Task: estimate the ML-HSE result for BeLiRbTe2 (I-4m2, no. 119).
Answer: estimated band gap 2.79 eV